Estimates, from a fitted model

Columns: ML-estimated volume per atom [Å³ per atom]; ML-estimated thermal conductivity [W/(cm K)]; ML-estimated enthalpy of formation ΔH_f [eV/atom]
Mo2Br8O = 28.9, 0.008, -0.78
MgGdNaSe₃ = 24.9, 0.014, -1.73
Pt₂Fe = 14.27, 0.56, -0.22
KDyH2C2SeO9 = 12.63, 0.012, -1.83
NaSi₂BiO₆ (P2₁/c, no. 14) = 13.20, 0.018, -2.48
W₃Na₂As₄O₂₀ = 13.57, 0.028, -1.84
Ag₁₃Cs = 19.33, 1.2, -0.01
GaLiKF₅ = 13.20, 0.021, -3.10
HfLuAu2 = 19.85, 0.24, -0.76
ZnLi₆Br₂O₃ (P1̄, no. 2) = 13.70, 0.024, -1.96
Zn₂C (Fm3̄m, no. 225) = 11.67, 0.14, 0.17
RbScP2O7 = 14.57, 0.026, -2.95
Na4Co2P3O12 = 11.64, 0.022, -2.32
InSrO₂ = 15.74, 0.040, -2.37
TiTaHO₄ = 10.45, 0.026, -2.66
NiMg₅Eu = 23.4, 0.28, -0.14